These calculated values have been blurred a little, so none is exact

WS2 in P63/mmc, vacancy-mediated Se diffusion, bulk 2H, on S's site, paired with a vacancy of S, charge 0 by approximate HSE06 (remark: At the highest saddle the closed shell isn't the lowest electronic state; If the spin changes on the way, to 2 unpaired electrons, the barrier in r2SCAN could be as low as 3.18 eV; If the spin changes on the way, to 2 unpaired electrons, the barrier in HSE06 could be as low as 3.23 eV) -> migration barrier (within the (0 0 1) plane) 3.57 eV
hexagonal La2O3, diffusing Hf interstitials in the +2 charge state, unpaired electrons: 2 by approximate r2SCAN (remark: The lowest form's or the saddle's largest moves, in the smaller cell and then in HSE06, add up to over 0.8 Å, so HSE06's value is less sure) -> migration barrier (within the (0 0 1) plane) 1.85 eV
SiC in P63mc, Zn migration by the interstitial mechanism, 4H, charge 0 by approximate r2SCAN -> migration barrier (within the (0 0 1) plane) 0.66 eV
GeO2 in P42/mnm, F atom at an interstitial site carrying total charge +1, rutile by approximate r2SCAN -> migration barrier (along [1 -1 0]) 1.8 eV
ZnS in F-43m, Ca migration by the interstitial mechanism, zinc-blende, charge +2 by approximate HSE06 -> migration energy (in all three dimensions) 1.21 eV
BeO in P63mc, H migration by the interstitial mechanism, wurtzite, charge -1 by approximate HSE06 -> hopping barrier for long-range diffusion (within the (0 0 1) plane) 1.33 eV
ZnTe, +2 state of Ta_i, zinc-blende, unpaired electrons: 3 by approximate r2SCAN (remark: The search reached its limit of time before it had tried every likely hop, so a lower path is likelier than usual; If the spin changes on the way, to 1 unpaired electrons, the barrier in r2SCAN could be as low as 1.74 eV) -> migration energy (in all three dimensions) 1.64 eV
Hf0.5Zr0.5O2 in hafnia's polar orthorhombic form, with Hf and Zr in alternate (001) planes, interstitial H atoms in charge state -1 by approximate r2SCAN -> rate-limiting migration barrier (along [0 0 1]) 1 eV
HfO2, -1 state of As_int, monoclinic by approximate r2SCAN -> energy barrier for diffusion (excluding formation) (within the (1 0 0) plane) 1.47 eV
SnO2 in P42/mnm, +1 state of the N_O–V_O complex, rutile by approximate r2SCAN -> long-range migration barrier (along [0 0 1]) 1.79 eV
TiO2 in P42/mnm, Sn migration by the interstitial mechanism, rutile, charge +4 by approximate r2SCAN -> hopping barrier for long-range diffusion (along [1 0 0]) 1.42 eV
silicon, Ta in interstitial configuration with charge 0, unpaired electrons: 1 by approximate r2SCAN (remark: If the spin changes on the way, to 3 unpaired electrons, the barrier in r2SCAN could be as low as 2.43 eV; If the spin changes on the way, to 3 unpaired electrons, the barrier in HSE06 could be as low as 2.36 eV) -> rate-limiting migration barrier (in all three dimensions) 2.72 eV
zinc-blende ZnSe, -1 state of the Al_Zn–V_Zn complex by approximate HSE06 -> hopping barrier for long-range diffusion (in all three dimensions) 1.42 eV
TiN in Fm-3m, Ti-site Ru with an adjacent Ti vacancy, rock-salt by approximate r2SCAN (remark: The lowest form has the vacancy as far from the guest as the definition allows, so they may repel, and be kept together only by the definition) -> migration barrier (in all three dimensions) 3.74 eV
Ru in P63/mmc, Ru-site Re with an adjacent Ru vacancy, hcp by approximate r2SCAN -> migration barrier (in all three dimensions) 2.3 eV
Al2O3 in C2/m, Sn migration by the vacancy mechanism, θ-phase, on Al's site, paired with a vacancy of Al, charge -2 by approximate r2SCAN (remark: The r2SCAN search in the smaller supercell gave a path whose top lies 0.3 eV above this path's highest saddle in that same cell) -> migration barrier (along [0 1 0]) 3.08 eV